Estimates, from a fitted model

For each compound: ML-estimated formation enthalpy [eV atom⁻¹]; ML-estimated melting point T_m [kelvins]; ML-estimated tensile modulus [GPa]; ML-estimated bulk modulus [GPa]
KSe2 | -0.73, 666, 20.6, 15.3
FeAs3 | -0.21, 1186, 213, 116
Dy2Mg5 | -0.09, 1068, 62, 44.5
CuAu2Br8 (#14) | -0.26, 441, 15.7, 13.2
Ti10Si7 | -0.81, 2332, 253, 145
MgAs2 (#136) | -0.41, 1036, 52, 42.1
Y2Sb | -1.01, 2247, 102, 68
LuMn5 | -0.12, 1489, 149, 98
Sc2As | -1.16, 2268, 144, 91
SbO | -1.20, 1057, 59, 37.7
Tb3NbO7 | -3.63, 2319, 195, 137
HoFe3CoS9 | -0.80, 1293, 105, 74
TlGa3 | -0.02, 414, 32.6, 48.3
CuSn4 | -0.04, 547, 57, 62
Ge3SO9 | -1.73, 1024, 82, 51
CaNiO8Pd3 | -1.12, 1497, 120, 87
FeC0.8721Se0.0969 | 0.04, 1649, 230, 192
I4/mcm Eu5Si3 | -0.67, 1475, 61, 38.4
LiBrCl2 | -1.08, 344, 15.7, 12.6
Fe2Rh | -0.11, 1688, 177, 171
Cs2BaLaCl6 | -2.47, 1110, 21.7, 20.2
Ti14Si19 | -0.67, 1905, 255, 145
Ba3N2 (barium nitride) | -0.67, 1203, 35.7, 36.7
La0.62Y0.38H3 (#225) | -0.61, 1313, 110, 70